Estimates from a network trained on simulations (not calculations):

## AgRhIn4 in Pmma, (100) surface
ML-r2SCAN meta-GGA results
surface energy: 0.8 J/m²

## Rh4TiZr3(11-20) surface in P-3m1, trigonal
ML-r2SCAN meta-GGA results
surface energy: 1.7 J/m²

## MnSbO4·H2O(111) surface in C2/c, monoclinic
ML-r2SCAN+U results
surface energy: 0.8 J/m²

## W3MoRe4 in Im-3m, (111) surface
ML-r2SCAN+rVV10 results
surface energy: 3.7 J/m²

## Mo2Co2C3 in P-6m2, (20-23) surface
ML-r2SCAN meta-GGA results
surface energy: 2.7 J/m²

## Os3Ti2Ge(0001) surface in R-3m, rhombohedral
ML-r2SCAN meta-GGA results
surface energy: 2.0 J/m²

## Ta5VSn2 in Fm-3m, (110) surface
ML-r2SCAN meta-GGA results
surface energy: 2.0 J/m²

## PuLi2Cl6(100) surface in P4_2/mnm, tetragonal
ML-r2SCAN meta-GGA results
surface energy: 0.1 J/m²

## Li2GaBS4 in I-4, (101) surface
ML-r2SCAN meta-GGA results
surface energy: 0.5 J/m²

## ZrSc8In24Rh7 in P4mm, (112) surface
ML-r2SCAN meta-GGA results
surface energy: 1.0 J/m²

## FrCrS2O6(0001) surface in R3, rhombohedral
ML-r2SCAN+U results
surface energy: 0.2 J/m²

## beta-copper(I) gallium oxide(100) surface
ML-r2SCAN+rVV10 results
surface energy: 1.0 J/m²